Rough figures, taken from calculations and perturbed at random

We ran approximate HSE06 on the Si-on-N substitution paired with Ge at a site normally held by Si at nearest-neighbour distance in β-Si3N4 (remark: Ge_Si–Si_N can rearrange into a lower defect) and found that its position of the +3/+2 level above the VBM is 1.21 eV.
When N on O's site next to Sn on Hf's site in monoclinic HfO2 is calculated with approximate HSE06 (remark: some electrons of N_O–Sn_Hf(-3) may be the host's own), the -1/-3 thermodynamic level below the CBM is 0.77 eV.
We ran approximate r2SCAN on mobile interstitial Ca, q = +2 in Al2O3 (corundum) and found that its migration energy (in all three dimensions) is 3.13 eV.
We ran approximate HSE06 on one H atom in an interstitial position directly beside a vacancy on the Ge sublattice in alpha-quartz GeO2 (P3121) (remark: v_Ge–H_i can rearrange into a lower defect; v_Ge can rearrange into a lower defect) and found that its binding energy with the Fermi level at mid-gap is 1.82 eV.
We ran approximate r2SCAN on Co on the Ir site paired with a Ir vacancy in Ir (Fm-3m) (fcc) and found that its diffusion barrier (in all three dimensions) is 2.29 eV.
We ran approximate HSE06 on La on Hf's site next to Si on Hf's site in hafnon, HfSiO4 and found that its pair binding energy for a Fermi level at the conduction band's bottom is -0.27 eV.
When a nearest-neighbor pair of Mn in place of one Ga atom and C on the Ga site in wurtzite GaN (P63mc) is calculated with approximate HSE06, the (+1/0) level measured from the valence band maximum is 1.08 eV.
When Ti on Mo's site next to a vacancy of S in 2H-MoS2 is calculated with approximate HSE06, the binding energy, neutral complex from neutral partners is 0.25 eV.
We ran approximate r2SCAN on scandium hopping via vacancies in ZrO2 (P21/c) (monoclinic, on Zr's site, paired with a vacancy of Zr, charge -5) (remark: The guest and the vacancy have formal charges of one sign, so they may repel, and be kept together only by the definition) and found that its activation energy for migration (along [0 0 1]) is 2.09 eV.
We ran approximate HSE06 on a Be_B substitution paired with a vacancy on the N site in cubic BN and found that its transition level above valence band (+2/+1) is 0.93 eV.
We ran approximate r2SCAN on O_S with a neighbouring V_S with charge +2 in ZnS (F-43m) (zinc-blende) and found that its long-range migration barrier (in all three dimensions) is 1.88 eV.
We ran approximate HSE06 on the F-on-O substitution as a nearest neighbour of an interstitial H atom in crystalline InGaZnO4, with Ga and Zn ordered in rows and found that its binding energy with pair and constituents neutral is 0.21 eV.
When B on Al's site next to Ca on Al's site in wurtzite AlN is calculated with approximate HSE06, the pair binding energy (B_Al(+1) + Ca_Al(0) → B_Al–Ca_Al(+1)) is 0.67 eV.
We ran approximate HSE06 on a nearest-neighbor pair of a Sb_Ge substitution and B on the Ge site in germanium and found that its binding energy of the 0 complex is 0.54 eV.
We ran approximate HSE06 on the first-neighbour pair formed by a single N atom replacing C and the V_Si defect in 3C-SiC and found that its (+1/0) level measured from the valence band maximum is 0.28 eV.
When a vacancy of O next to interstitial H in anatase TiO2 (I41/amd) is calculated with approximate HSE06 (remark: the atom fills the vacancy), the E_B (neutral) is 1.03 eV.